La$_{6}$Al$_{2}$SnRh$_{2}$O$_{5}$ (Fm-3m)
functional: ML-DFT-r2SCAN
interband ε$_{2}$ at 5 eV: 5.47